Estimates for ideal, clean interfaces

1. Pnma GeSe(100) on C2/m Ga2O3(100): ML-predicted r2SCAN+rVV10 work per unit area to separate the interface into two free surfaces 0.45 J/m^2
2. tetragonal TiH₂(112) deposited on trigonal IrGe₄(101̄1): ML-predicted r2SCAN+rVV10 work per unit area to separate the interface into two free surfaces 1.73 J/m^2
3. P6/mmm YCu5(10-10) on P63/mmc Hf(10-11): ML-predicted r2SCAN+rVV10 work per unit area to separate the interface into two free surfaces 3.4 J/m^2
4. trigonal BeF₂(101̄0) deposited on tetragonal ZrSiO₄(110): ML-predicted r2SCAN+rVV10 work per unit area to separate the interface into two free surfaces 1.66 J/m^2
5. cubic SmRh(111) deposited on orthorhombic ZnO₂H₂(010): ML-predicted r2SCAN+rVV10 (remark: this method failed a lab check: work of separation) work per unit area to separate the interface into two free surfaces 2.09 J/m^2
6. Al(111) coating on Nb₂C(0001): ML-predicted r2SCAN+rVV10 (remark: this method has passed no lab check, and failed one on pairs that react) reversible work per unit area to separate the interface into two free surfaces 3.94 J/m^2
7. hexagonal WN(0001) deposited on tetragonal Mg₂NF(100): ML-predicted r2SCAN+rVV10 (remark: this method failed a lab check: work of separation) work per unit area to separate the interface into two free surfaces 2.38 J/m^2
8. hexagonal PtSn(101̄0) deposited on cubic NiAl(110): ML-predicted r2SCAN+rVV10 work per unit area to separate the interface into two free surfaces 2.29 J/m^2